Machine-learning estimates, not calculations

| Crystal | Functional | Remark | Result |
|---|---|---|---|
| I4/mmm HfH2(101) on P-4m2 Si3Ge(210) [diamond structure (310)] | estimated r2SCAN+rVV10 | this method failed a lab check: work of separation | separation work 2.1 J/m^2 |
| P63/mmc Sr(0001) on Fd-3m Si(111) | estimated r2SCAN+rVV10 | this method failed a lab check: work of separation | separation work 2.3 J/m^2 |
| Cu(100) covered by Ti$_2$InN(0001) | estimated r2SCAN+rVV10 | - | separation work 4.5 J/m^2 |
| MgB$_4$(001) covered by Cr$_3$C$_2$(001) | estimated r2SCAN+rVV10 | this method failed a lab check: work of separation | separation work 4.8 J/m^2 |
| TiRu(110) covered by ZrRh$_3$(110) | estimated r2SCAN+rVV10 | - | separation work 4.9 J/m^2 |
| Li$_2$CeP$_2$(0001) covered by Ag$_2$BaS$_2$(0001) | estimated r2SCAN+rVV10 | - | separation work 1.4 J/m^2 |
| Cd(0001) on N-ended TaN(10−12) (tungsten carbide structure) | estimated r2SCAN+rVV10 | this method has passed no lab check, and failed one on pairs that react | ideal work of separation (W$_{sep}$) 1 J/m^2 |
| NbGe$_2$(0001) covered by NiS(10-11) | estimated r2SCAN+rVV10 | - | separation work 2.1 J/m^2 |
| PaAs$_2$(001) covered by TiC(100) | estimated r2SCAN+rVV10 | - | separation work 1.1 J/m^2 |
| Rh(111)–CeO$_2$(111) (fluorite structure) interface | estimated r2SCAN+rVV10 | this method failed a lab check: a work of adhesion's change between two substrates | ideal work of separation (W$_{sep}$) 1.7 J/m^2 |
| Pnma IrSi(011) on P63/mmc Ti(0001) | estimated r2SCAN+rVV10 | - | separation work 4.7 J/m^2 |
| Sr(001)–Ni$_2$Si(210) (Co2Si structure) interface | estimated r2SCAN+rVV10 | this method has passed no lab check, and failed one on pairs that react | ideal work of separation (W$_{sep}$) 1.9 J/m^2 |
| KF(100) covered by Ba$_3$V$_2$O$_8$(01-12) | estimated r2SCAN+rVV10 | - | separation work 0.4 J/m^2 |
| bcc W(110) covered by Sr$_2$Ru$_3$O$_{10}$(100) | estimated r2SCAN+rVV10 | - | separation work 3.2 J/m^2 |
| Ru$_5$Si$_3$(010) covered by ZrRu(110) | estimated r2SCAN+rVV10 | - | separation work 4.3 J/m^2 |
| Pd(100) covered by MoB$_2$(01-12) | estimated r2SCAN+rVV10 | - | separation work 4.2 J/m^2 |